Surrogate-model predictions

[ML-estimated HSE06] SiC (P63mc), -1 state of vacancy-mediated S_Si (V_Si partner), 4H: activation energy for migration = 4.72 eV
[ML-predicted HSE06] ferroelectric orthorhombic HfO2, La on the Hf sublattice as a nearest neighbour of an extra O atom between lattice sites: binding energy for all-neutral constituents = 0.83 eV